Estimates from a network trained on simulations for real and hypothetical materials (not calculations).

Cu$_7$Ag [Pmmm, No. 47] was studied in ML-r2SCAN, where its ρ(300 K) equals 2.17 μΩ·cm.
Hf$_7$Sb$_2$As$_2$ [Imm2, No. 44] was studied in ML-PBEsol+SOC, where its ρ(300 K) equals 87 μΩ·cm.
Sr$_5$YIn$_6$ [Immm, No. 71] was studied in ML-PBEsol, where its ρ(300 K) equals 33.8 μΩ·cm.
Co23OsPt8 [Amm2] was studied in ML-r2SCAN, where its ρ(300 K) equals 13.7 μΩ·cm.
Within ML-r2SCAN, GaTi$_4$N$_5$ [C2/m, No. 12] is found to have a ρ(300 K) of 52 μΩ·cm.
Within ML-PBEsol+SOC, Zn$_3$NiPt$_2$In$_3$ [P$\bar{6}$2m, No. 189] is found to have a ρ(300 K) of 14.6 μΩ·cm.
Ti$_3$NiC [Cmcm, No. 63] was studied in ML-r2SCAN, where its ρ(300 K) equals 64 μΩ·cm.
Within ML-r2SCAN, MoNiP2 [P63/mmc] is found to have a ρ(300 K) of 22.5 μΩ·cm.
Within ML-r2SCAN, MgNi4B [P6/mmm] is found to have a ρ(300 K) of 13.4 μΩ·cm.
Ru3HoB2 [P6/mmm, No. 191] was studied in ML-PBEsol, where its ρ(300 K) equals 34.5 μΩ·cm.
Within ML-r2SCAN, CaCuSi [Imm2, No. 44] is found to have a ρ(300 K) of 30.0 μΩ·cm.
ErAl$_2$P$_2$ [P$\bar{3}$m1, No. 164] was studied in ML-r2SCAN, where its ρ(300 K) equals 18.4 μΩ·cm.
Ni$_2$CuSi$_2$ [P$\bar{3}$m1, No. 164] was studied in ML-PBEsol, where its ρ(300 K) equals 6.9 μΩ·cm.
Ti$_5$C$_2$N [R$\bar{3}$m, No. 166] was studied in ML-r2SCAN, where its ρ(300 K) equals 38.0 μΩ·cm.
Within ML-PBEsol, LaFe4B [P6/mmm] is found to have a ρ(300 K) of 41.7 μΩ·cm.
Within ML-r2SCAN, Sr$_2$MnFe$_2$Ge$_3$ [P4$_2$/mmc, No. 131] is found to have a ρ(300 K) of 91 μΩ·cm.
Zr$_2$B$_2$Pd [R$\bar{3}$m, No. 166] was studied in ML-r2SCAN, where its ρ(300 K) equals 29.8 μΩ·cm.
Within ML-r2SCAN, Lu2In2CoIr [P-4m2] is found to have a ρ(300 K) of 36.7 μΩ·cm.
Hf$_2$InN [P6$_3$/mmc, No. 194] was studied in ML-r2SCAN, where its ρ(300 K) equals 23.4 μΩ·cm.
LaY$_5$ZnGe$_5$ [C2/m, No. 12] was studied in ML-r2SCAN, where its ρ(300 K) equals 97 μΩ·cm.
Within ML-r2SCAN, BaCu [P6$_3$/mmc, No. 194] is found to have a ρ(300 K) of 32.7 μΩ·cm.
Within ML-r2SCAN, Cr$_3$Cu$_2$Si$_9$Ru$_9$Pt [P3m1, No. 156] is found to have a ρ(300 K) of 32.8 μΩ·cm.
Co$_4$Ni$_2$Se$_7$S [Fd$\bar{3}$m, No. 227] was studied in ML-r2SCAN, where its ρ(300 K) equals 60 μΩ·cm.
Within ML-PBEsol, Y$_3$Zr$_3$Si$_4$C [P3m1, No. 156] is found to have a ρ(300 K) of 97 μΩ·cm.
Within ML-r2SCAN, HoRh$_3$As$_2$ [C2/m, No. 12] is found to have a ρ(300 K) of 86 μΩ·cm.
Sc$_{15}$Ga$_9$Te$_4$C$_{12}$ [P$\bar{3}$m1, No. 164] was studied in ML-r2SCAN, where its ρ(300 K) equals 41.8 μΩ·cm.
Within ML-r2SCAN, HoK$_3$B$_2$ [P6/mmm, No. 191] is found to have a ρ(300 K) of 22.4 μΩ·cm.
GaTiSi4 [P6/mmm] was studied in ML-r2SCAN, where its ρ(300 K) equals 16.5 μΩ·cm.
Within ML-r2SCAN, KCu$_3$Au$_2$ [P6/mmm, No. 191] is found to have a ρ(300 K) of 7.8 μΩ·cm.
La$_4$N$_3$ [R$\bar{3}$m, No. 166] was studied in ML-r2SCAN, where its ρ(300 K) equals 60 μΩ·cm.
Within ML-r2SCAN, La$_2$NbSc$_3$N$_{12}$ [P6/mmm, No. 191] is found to have a ρ(300 K) of 62 μΩ·cm.
Ga$_2$Ni$_5$Ge$_4$ [C2/m, No. 12] was studied in ML-r2SCAN, where its ρ(300 K) equals 24.3 μΩ·cm.